Estimates for ideal, clean interfaces

Pm-3m ScAl3(100) on C2/m BiSe2(100) / ML-predicted r²SCAN+rVV10 (remark: this method failed a lab check: work of separation) / ideal work of separation (W$_{sep}$): 1.91 J/m^2